Estimates for ideal, clean interfaces

| compound | theory | remark | ideal work of separation [J m⁻²] |
|---|---|---|---|
| cubic ScS(100) with a tetragonal TiGa₃(101) overlayer | surrogate r2SCAN+rVV10 | - | 1.24 |
| MgCu2-type HfMo₂(100) with a face-centered cubic Au(111) overlayer | surrogate r2SCAN+rVV10 | - | 3.91 |
| tetragonal Mo₂N(100) with a CsCl-type TiTc(110) overlayer | surrogate r2SCAN+rVV10 | - | 4.63 |
| P-6m2 MoC(10-11) on C2/m Pt3Si(11-1) | surrogate r2SCAN+rVV10 | - | 3.81 |
| orthorhombic RuGa₂(010) with a tetragonal FePt(100) overlayer | surrogate r2SCAN+rVV10 | this method failed a lab check: work of separation | 3.39 |
| Li(110) in contact with Al₂SiO₅(001) | surrogate r2SCAN+rVV10 | this method failed a lab check: a work of adhesion's change between two substrates | 1.58 |
| Pm-3m ScPt(110) on P63/mmc Re(0001) | surrogate r2SCAN+rVV10 | - | 3.61 |
| Pm-3m PrMg(111) on P21/m HfSe3(001) | surrogate r2SCAN+rVV10 | this method failed a lab check: work of separation | 2.33 |